| Formula | Space group | Theory | Estimated band gap [eV] |
|---|---|---|---|
| PdSiWGe | R-3 | ML-hybrid DFT (HSE06) | 0.00 |